Surrogate-model predictions

1. hexagonal Ru(10$\bar{1}$1) on top of orthorhombic Fe$_3$C(010): ML-r²SCAN+rVV10 work of interfacial separation 5.21 J m⁻²
2. cubic Co$_2$MnSi(211) on top of hexagonal LaCu$_2$(10$\bar{1}$1): ML-r²SCAN+rVV10 work of interfacial separation 3.09 J m⁻²
3. tetragonal ZrAl$_3$(001) on top of tetragonal AlInAs$_2$(100) [zincblende (110)]: ML-r²SCAN+rVV10 (remark: this method failed a lab check: work of separation) work of interfacial separation 1.43 J m⁻²
4. trigonal Ta$_2$C(10$\bar{1}$0) on top of rhombohedral As(0001): ML-r²SCAN+rVV10 work of interfacial separation 3.16 J m⁻²
5. cubic Rh(110) on top of rhombohedral NaInS$_2$(10$\bar{1}$4): ML-r²SCAN+rVV10 (remark: this method failed a lab check: work of separation) work of interfacial separation 2 J m⁻²
6. P-3m1 ZrTe2(0001) on Fm-3m K2PtCl6(100): ML-r²SCAN+rVV10 (remark: this method failed a lab check: work of separation) work of interfacial separation 0.16 J m⁻²
7. tetragonal IrO$_2$(110) on top of cubic YNiSb(100): ML-r²SCAN+rVV10 (remark: this method failed a lab check: work of separation) work of interfacial separation 2.98 J m⁻²
8. Fm-3m La(110) on R-3m RbTmO2(0001): ML-r²SCAN+rVV10 (remark: this method failed a lab check: work of separation) work of interfacial separation 0.27 J m⁻²
9. cubic VIr$_3$(111) on top of cubic YbHg(111): ML-r²SCAN+rVV10 work of interfacial separation 2.86 J m⁻²
10. Fm-3m NiSi2(111) on I41/amd Sn(110): ML-r²SCAN+rVV10 work of interfacial separation 1.42 J m⁻²
11. Ta-terminated Ta$_2$N(10$\bar{1}$1) covered by Na(110): ML-r²SCAN+rVV10 (remark: this method has passed no lab check, and failed one on pairs that react) work of separation (WoS) 1.59 J m⁻²
12. trigonal Ba$_3$MgNb$_2$O$_9$(11$\bar{2}$0) on top of orthorhombic P$_2$O$_5$(100): ML-r²SCAN+rVV10 work of interfacial separation 1.2 J m⁻²
13. orthorhombic ZrGe(010) on top of orthorhombic PtSi(101): ML-r²SCAN+rVV10 work of interfacial separation 2.63 J m⁻²
14. tetragonal Ta$_4$N$_5$(001) on top of cubic LiI(100): ML-r²SCAN+rVV10 (remark: this method failed a lab check: work of separation) work of interfacial separation 0.62 J m⁻²
15. cubic TiN(100) on top of cubic LiBr(100): ML-r²SCAN+rVV10 (remark: this method failed a lab check: work of separation) work of interfacial separation 0.39 J m⁻²
16. rhombohedral Sr$_3$V$_2$O$_8$(01$\bar{1}$2) on top of monoclinic LaTaO$_4$(100): ML-r²SCAN+rVV10 work of interfacial separation 1.44 J m⁻²